WRu on amorphous HfO2 was studied in ML-r²SCAN (remark: a learned potential made the glass), where its unrelaxed work of adhesion equals 2.42 J/m².
Within ML-r2SCAN+rVV10, La2ZnTeN (space group P21/m) (remark: without LO-TO splitting) is found to have a top zone-centre optical mode of 487 cm-1.
amorphous As23Mg8Si69 was studied in ML-r²SCAN (remark: a learned potential made the glass), where its static dielectric constant equals 14.2.
a-Zr₀.₉La₀.₁O₁.₉₅ on a GaP substrate was studied in ML-r2SCAN with hybrid band edges (remark: a learned potential made the glass; this method failed a lab check), where its band offset CBM(Zr₀.₉La₀.₁O₁.₉₅) − CBM(GaP) equals 1.00 eV.
Within ML-HSE, the (112) facet of tetragonal diindium trioxide (In₂O₃) (space group I4₁/amd, no. 141) (from the bulk band edges) is found to have an ionisation energy of 7.70 eV.
Within an ML model of a learned potential, amorphous Ge₀.₀₆As₀.₃₆Sb₀.₁₈Te₀.₁Se₀.₃ is found to have a density of 4.93 g cm⁻³.
amorphous Al₀.₈₂B₀.₁₈O₁.₅ was studied in ML-r2SCAN+rVV10 (remark: a learned potential made the glass), where its tensile modulus equals 145 GPa.
orthorhombic Ti₆PdN₄ (space group Cmcm, no. 63) was studied in ML-HSE, where its estimated bandgap equals 0.00 eV.
Within ML-HSE06 + spin-orbit coupling, the junction between Si₁₋ₓGeₓ (x = 0.90625) and Si₁₋ₓSnₓ (x = 0.09375), coherently strained to (001)-oriented Ge (remark: this method failed a lab check) is found to have a band offset CBM(Si₀.₉₀₆₂₅Sn₀.₀₉₃₇₅) − CBM(Si₀.₀₉₃₇₅Ge₀.₉₀₆₂₅) of -0.58 eV.
monolayer ZrNCl on Ir(100) was studied in ML-r2SCAN+rVV10, where its rigid work of separation equals 0.42 J/m².
A sodium interstitial defect in tetragonal ZnBeSi₂P₄ (space group I4̄, no. 82) was studied in an ML model of the study of a defect (r2SCAN, against HSE06's band edges) (remark: further charges may be stable), where its formation energy of the defect with the Fermi level at mid-gap, under growth conditions that favour it equals 2.15 eV.
Within ML-r2SCAN+rVV10, monoclinic Cs₂WF₈ (space group P2₁/c, no. 14) is found to have an incompressibility of 20.9 GPa.